compound; symmetry; functional; remark; maximum zone-center phonon frequency (no LO-TO splitting) [cm-1]
Mg2SiO3; P1; ML-r²SCAN+U+rVV10; without LO-TO splitting; 861
Al3PSe3; Cm, monoclinic; ML-r²SCAN+rVV10; without LO-TO splitting; 480